Surrogate-model predictions

ML-predicted hybrid DFT (HSE06) run on theta-aluminum oxide, In–Re defect pair (InAl–ReAl) finished: pair binding energy (isolated defects minus complex) for neutral pair from neutral constituents = 0.11 eV
surrogate hybrid DFT (HSE06) run on tetragonal SrTiO3 [I4/mcm], Br on O's site next to Ge on Sr's site finished: pair binding energy (isolated defects minus complex) for Br_O• + Ge_Sr•• → (Br_O-Ge_Sr)••• = 0.44 eV
surrogate hybrid DFT (HSE06) run on monoclinic hafnia [P2_1/c, No. 14], vacancy–Cu defect pair (v_Hf–Cu_i) finished: pair binding energy (isolated defects minus complex) for neutral pair from neutral constituents = 6.87 eV
ML-estimated hybrid DFT (HSE06) run on hafnium silicate [I4_1/amd, No. 141], In–Re defect pair (InHf–ReSi) finished: pair binding energy (isolated defects minus complex) for Fermi energy at the valence band edge = 0.47 eV
ML-estimated hybrid DFT (HSE06) run on ordered Hf0.5Zr0.5O2 [Pc, No. 7], La–C defect pair (La_Zr–C_i), an ordered alloy finished: pair binding energy (isolated defects minus complex) for La_Zr′ + C_i× → (La_Zr-C_i)′ = 0.48 eV
estimated hybrid DFT (HSE06) run on β-gallium(III) oxide [C2/m, No. 12], C–O defect pair (C_Ga–O_i) finished: pair binding energy (isolated defects minus complex) for neutral pair from neutral constituents = 2.48 eV
ML-predicted hybrid DFT (HSE06) run on diamond-cubic germanium [Fd-3m, No. 227], Te–vacancy defect pair (TeGe–VGe) finished: pair binding energy (isolated defects minus complex) for Te_Ge•• + v_Ge′′′′ → (Te_Ge-v_Ge)′′ = 2.7 eV
estimated hybrid DFT (HSE06) run on zinc blende Si0.5Ge0.5, Cr–vacancy defect pair (CrSi–VGe), an ordered alloy finished: pair binding energy (isolated defects minus complex) for Fermi energy at mid-gap = 1.56 eV